Surrogate-model predictions for known or invented materials

Compound & Symmetry & System & Method & Migration energy ΔE$_m$ [eV] \\
\hline
TaP7 & P-6m2 & P migration by the vacancy mechanism, path: the easiest & ML-r2SCAN on a learned potential's paths & 0.67 \\
cadmium orthogermanate & Pnma & Cd vacancy (Va$_{Cd}$) diffusion, ion charge: 2, path: the easiest & ML-HSE06 on a learned potential's paths & 0.70 \\
Ca$_3$CuO$_4$ & I$\bar{4}$ & Ca vacancy (Va$_{Ca}$) diffusion, ion charge: 2, path: the easiest & ML-HSE06 on a learned potential's paths & 0.88 \\
ScFe$_2$Bi$_3$ & R3m & Bi vacancy (Va$_{Bi}$) diffusion, ion charge: 2, path: the easiest & ML-HSE06 on a learned potential's paths & 0.67 \\
SrY$_2$Rh$_9$ & R$\bar{3}$m & Y vacancy (Va$_{Y}$) diffusion, path: the easiest & ML-r2SCAN on a learned potential's paths & 1.94 \\
K2PuF7 & C2/c & K migration by the vacancy mechanism, charge: 2, path: the easiest & ML-r2SCAN+U on a learned potential's paths & 0.74 \\
TaCoSi$_2$ & Pnnm & diffusion of interstitial Si, path: the easiest & ML-r2SCAN on a learned potential's paths & 0.82 \\
GeTi$_2$O$_5$ & C2/m & Ge vacancy (Va$_{Ge}$) diffusion, ion charge: 2, path: the easiest & ML-HSE06 on a learned potential's paths & 1.17 \\
MgNi5N & P4/mmm & Mg migration by the interstitial mechanism, path: the easiest & ML-r2SCAN on a learned potential's paths & 1.03 \\
Ga2Cr2TeO10 & Pbca & Ga migration by the vacancy mechanism, charge: 2, path: the easiest & ML-HSE06 on a learned potential's paths & 2.00 \\
Hf2Ga2CuO8 & Pmmn & Ga migration by the vacancy mechanism, charge: 3, path: the easiest & ML-HSE06 on a learned potential's paths & 1.63 \\
Y$_4$Mo$_3$O$_{12}$ & P$\bar{1}$ & O vacancy (Va$_{O}$) diffusion, ion charge: -2, path: the easiest & ML-r2SCAN on a learned potential's paths & 0.89 \\
Gd$_2$Te$_2$Se & R$\bar{3}$m & diffusion of interstitial Te, ion charge: 2, path: the easiest & ML-r2SCAN on a learned potential's paths & 0.49 \\
HgZnGeS$_4$ & I$\bar{4}$ & diffusion of interstitial S, path: the easiest & ML-HSE06 on a learned potential's paths & 0.65 \\
Mn$_4$YAs$_2$ & P4$_2$/mnm, #136 & Mn vacancy migration, path: the easiest & ML-r2SCAN on a learned potential's paths & 0.88 \\
Al$_6$Ge$_4$O$_{15}$ & R3 & Ge vacancy (Va$_{Ge}$) diffusion, ion charge: 2, path: the easiest & ML-r2SCAN+U on a learned potential's paths & 2.04 \\
Bi$_7$Ni$_4$AsO$_{24}$ & P2/c & O vacancy (Va$_{O}$) diffusion, ion charge: -2, path: the easiest & ML-HSE06 on a learned potential's paths & 1.01 \\
Bi$_2$MoO$_6$ & P2$_1$/c & diffusion of interstitial Bi, ion charge: 3, path: the easiest & ML-r2SCAN on a learned potential's paths & 0.73 \\
ZrGa$_2$ & Cmcm & diffusion of interstitial Ga, path: the easiest & ML-r2SCAN on a learned potential's paths & 0.34 \\
Rb2RuSeAsI5 & Pnma & Rb migration by the vacancy mechanism, charge: 1, path: the easiest & ML-HSE06 on a learned potential's paths & 0.68 \\
BaDyNaTe$_3$ & Cmcm & diffusion of interstitial Na, ion charge: 1, path: the easiest & ML-HSE06 on a learned potential's paths & 0.50 \\
Mg$_{13}$Al$_2$O$_{16}$ & C2/m & diffusion of interstitial Mg, ion charge: -1, path: the easiest & ML-HSE06 on a learned potential's paths & 1.51 \\
Y$_6$SbS$_4$ & Cmcm & S vacancy (Va$_{S}$) diffusion, path: the easiest & ML-r2SCAN on a learned potential's paths & 2.29 \\
Zr$_3$Ni$_2$Si$_3$ & Cmcm & diffusion of interstitial Si, path: the easiest & ML-r2SCAN on a learned potential's paths & 1.73 \\